tetragonal Ge2Ni18Pt4SrW4 in P4_2/mnm, No. 136 / ML-r²SCAN / reflectivity at 550 nm 61.5 %
monoclinic Nb2Ta3W in P2_1/m, No. 11 / ML-r²SCAN / reflectivity at 550 nm 48.8 %
LaPd6In12 in R-3m / ML-r²SCAN / reflectivity at 550 nm 68.1 %
rhombohedral N8TaTi4Zr3 in R-3m, No. 166 / ML-r²SCAN / reflectivity at 550 nm 83.6 %